Estimates, from a fitted model

Meanwhile, the ML-estimated forbidden gap of AgNa₂SbSe₃ is 1.37 electronvolts.
The ML-estimated band gap of Ga₄Rh₂O₉ equals 3.4 eV.